Machine-learning estimates for known or invented materials (not first-principles results):

compound	space group	system	theory	remark	result
amorphous Sn23N20H57 (mass density 1.970 g cm⁻³)	-	-	ML-r2SCAN+rVV10	a learned potential made the glass	Young's modulus 50.0 GPa
Zn(0001) on IrO2(110) (rutile structure)	-	-	ML-r2SCAN+rVV10	this method failed a lab check	interfacial work of separation 2.14 J/m²
Co2ZrO4	I41/a	-	ML-HSE	-	predicted electronic band gap 3.38 eV
BaSr7Si4Se6	No. 11	-	ML-r²SCAN	-	ε_∞ (r2SCAN) 5.98
Cs2FeF5	No. 62	-	ML-HSE	-	high-frequency relative permittivity 2.31
amorphous 41.2Al2O3·26.9B2O3·31.9SrO	-	-	ML-r2SCAN+rVV10	a learned potential made the glass	mass density ρ_m 3.03 g/cc
monoclinic Cu2GeSe3 (010) covered by fcc Au (100)	-	-	ML-r2SCAN+rVV10 with HSE06 band edges	this method failed a lab check	Schottky barrier height for electrons 0.04 eV
RbMgVI6	C2	-	ML-r2SCAN+U	-	predicted electronic band gap 0.96 eV
Ba4Nb2O9	No. 14	vanadium atom occupying a niobium lattice site, optimal growth conditions for forming the defect	ML-r2SCAN with HSE06 band edges	further charges may be stable	E_form (E_F at midgap) 0.38 eV
Y3Mg2Cu	No. 123	-	ML-r²SCAN	-	formation energy from the elements -0.12 eV per atom
Ca2NiPd3Sn4	No. 115	-	ML-r²SCAN	-	plasma energy 4.99 eV
Ba2Ca4Zr2Cu3O10	Pm	-	ML-r²SCAN	-	plasma energy 2.10 eV
LiCu3AlSbO6	No. 182	-	ML-r²SCAN	without LO-TO splitting	maximum zone-center phonon frequency (no LO-TO splitting) 778 1/cm
CrO(VO4)	No. 9	-	ML-r2SCAN+U	-	CBM effective mass 3.4 mₑ
Sn (101) contact to 1L Bi2Te3	-	-	ML-r2SCAN+rVV10 with HSE06 band edges	this method failed a lab check	Schottky barrier height for electrons -0.65 eV
Al (100) contact to 1L MoSSe (S side down)	-	-	ML-r2SCAN+rVV10 with HSE06 band edges	this method failed a lab check	Schottky barrier height for electrons 0.39 eV
SrAgSnTe3	No. 11	single Sn ↔ Ag site swap, charge: 0	ML-r2SCAN+rVV10	-	swap energy ΔE_swap for two nearby atoms 0.68 eV
rhombohedral Al2O3 (0001) on a half-Heusler NdPdBi (110) substrate	-	-	ML-r2SCAN+rVV10	this method failed a lab check	interfacial work of separation 1.50 J/m²
Zn3SiNi6Sn4	No. 82	-	ML-r²SCAN	-	resistivity ρ at 300 K 12.8 μΩ-cm
amorphous Al28As29Te27Se16	-	-	ML-HSE	a learned potential made the glass	predicted bandgap energy with band tails omitted 2.01 eV
La6Sb3P2Se	No. 12	-	ML-r²SCAN	-	plasma energy 2.61 eV
CaBiVO5	No. 2	-	ML-r²SCAN	-	CBM effective mass 3.2 mₑ
CaAlSiC	P2/m	-	ML-r²SCAN	-	predicted electronic band gap 0.00 eV
Ca2Zn2Ga (20-1)	No. 12	-	ML-r²SCAN	-	E_vac − E_F 2.65 eV
Fr4EuMoH4Cl4	No. 139	-	ML-r2SCAN+rVV10	-	effective mass (holes) 23.5 mₑ
Cs2CdGeTe4	C2/c	temperature: 300	ML-r2SCAN+rVV10	-	directionally averaged lattice thermal conductivity κ_l at 300 K for a monoisotopic composition (Peierls–Boltzmann equation, r2SCAN) 0.240 W/m·K
Ce (001)/corundum-structured Al2O3 (11−20)	-	-	ML-r2SCAN+rVV10 with HSE06 band edges	-	Schottky barrier height for electrons 2.57 eV
SrCaGdTaO6	P21	(101) surface	ML-r²SCAN	-	E_vac − E_VBM 4.61 eV
amorphous Sn27Se73	-	-	ML-r2SCAN with HSE06's shift	a learned potential made the glass; this method failed a lab check	predicted optical band gap E_g from the Tauc plot 1.16 eV
PtSn4 on Ge(001)	-	-	ML-r²SCAN	-	specific interfacial energy 0.64 J/m²
crystalline NbTiN2/a-SiO2 gate stack	-	-	ML-r²SCAN	a learned potential made the glass	work of separation with slabs frozen at the interface geometry 0.79 J/m²
SrCa2Ho4Tm2S12	Pnma	-	ML-r²SCAN	-	CBM effective mass 0.61 mₑ